Sc3Ta4N7 (P63mc), (21-30) surface / ML-GGA-PBEsol / surface energy 2.66 J/m²